Estimates, from a fitted model

# ML-estimated band gap [eV]
SrAg0.85Au0.15As: 0.54
Sr2CrSbO6: 2.68
Sm0.3Eu1.7Sn2O7: 3.40
Y4N2O3: 2.95
Cs2SMo3O12 (P31c): 3.13
LiCo2BiO5: 1.08
CoFeO3: 1.49
Er0.25Nd0.75V2BiO8: 2.65